In place of calculations or measurements, all entries below give a machine-learned model's estimate of what the named method would yield. Some random noise has been added.

For the binding energy of the complex (neutral defects, energy released on pairing) of Hf on Si's site next to Sn on Si's site in diamond cubic Si (Fd-3m), ML-estimated HSE06 hybrid DFT yields 0.7 eV.
The entry for interstitial Cu next to interstitial Ni in diamond cubic Si (Fd-3m) records the ML-estimated HSE06 hybrid DFT binding energy (> 0 is attractive) for neutral pair from neutral constituents as 0.66 eV.
The binding energy (positive means attraction) for neutral pair from neutral constituents for the Niᵢ-Ptᵢ associate in Ge (germanium), according to ML-estimated HSE06 hybrid DFT, is 0.96 eV.
ML-estimated HSE06 hybrid DFT predicts the binding energy of the complex for neutral pair from neutral constituents (positive = bound) for the ruthenium–vacancy pair in Si to be 2.6 eV.
Note on Be on Si's site next to interstitial Ta in zinc-blende SiGe (F-43m, an ordered alloy): pair binding energy (neutral pair from neutral constituents, isolated defects minus complex) with ML-estimated HSE06 hybrid DFT is 1.77 eV.
With ML-estimated HSE06 hybrid DFT, the trap binding energy (last interstitial only, all species neutral, positive if trapped) for scandium at an interstitial site attached to the vacancy-dopant cluster Zn4V in diamond cubic elemental silicon (Fd-3m, #227) is about 2.37 eV.
We consider a defect pair of a Hf interstitial and Si-site Sb in zinc-blende SiGe (ordered alloy), for which the ML-estimated HSE06 hybrid DFT binding energy (positive if they attract) (between neutral defects) is 0.62 eV.
With the ML-estimated HSE06 hybrid DFT functional, the E_bind for neutral pair from neutral constituents (positive means attraction) for the aluminum-carbon pair (Alᵢ–C_Ge) in diamond-cubic germanium (#227) works out to 1.70 eV.
For $\mathrm{Sb_{Ge}}$-$\mathrm{S_{Si}}$ in zinc-blende GeSi (ordered alloy), the pairing energy (neutral defects, energy cost of separating the pair) at the ML-estimated HSE06 hybrid DFT level of theory is 0.8 eV.
In this work, the incremental interstitial binding energy for an extra hydrogen atom between lattice sites held at the vacancy-dopant cluster Sn4V in diamond cubic Si (Fd-3m) (remark: all defects neutral) at the ML-estimated HSE06 hybrid DFT level is 0.9 eV.
When a pair made of a substitutional cobalt impurity at the silicon site and boron at an interstitial site (Co(Si)–Bᵢ) in zinc-blende SiGe (F4̄3m, ordered alloy phase) is treated with ML-estimated HSE06 hybrid DFT, the pair binding energy (neutral defects, > 0 is attractive) is 2.2 eV.
With ML-estimated HSE06 hybrid DFT, the binding energy (positive if they attract) (between neutral defects) for Sn_Si–Ga_Si in zincblende Si0.5Ge0.5 (modeled as an ordered alloy) is about 0.5 eV.
ML-estimated HSE06 hybrid DFT predicts the incremental binding energy (separate cluster and interstitial minus the combined complex, all neutral) for interstitial nitrogen added to a complex of one vacancy and two Mg on adjoining lattice sites in silicon-I to be 4.18 eV.
The ML-estimated HSE06 hybrid DFT number for the neutral-interstitial binding energy of an interstitial manganese atom bound to the vacancy-dopant cluster S4V in diamond cubic silicon (Fd$\bar{3}$m) is 0.69 eV.
The entry for an interstitial tungsten atom held at the vacancy-centred Se4V cluster in diamond cubic Si records the ML-estimated HSE06 hybrid DFT interstitial trapping energy (energy before capture minus energy after, neutral charge states throughout) as 0.1 eV.
For reference, the ML-estimated HSE06 hybrid DFT binding energy for neutral pair from neutral constituents (energy released on pairing) for an O–S defect pair (Oᵢ–S_Si) in zinc blende Si₀.₅Ge₀.₅ (atomically ordered alloy) is about 0.98 eV.
The ML-estimated HSE06 hybrid DFT data give the association energy for neutral defects (energy cost of separating the pair) for the (F_i + Re_Si) complex in zinc-blende SiGe (ordered mixed crystal) as 1.53 eV.
